Surrogate-model predictions

We ran ML-estimated r2SCAN+rVV10 on Pm-3m LaMg(100) on I4/mmm Mn3Ga(001) and found that its work of separation per unit area is 2.39 J/m^2.